Surrogate-model predictions

SiC in P63mc, Ti on interstitial sites with charge +4, 4H / surrogate r2SCAN / long-range migration barrier: 2.33 eV
zinc-blende AlAs, Br on the As site paired with a As vacancy in the +3 charge state / ML-estimated r2SCAN / activation energy for migration: 2.45 eV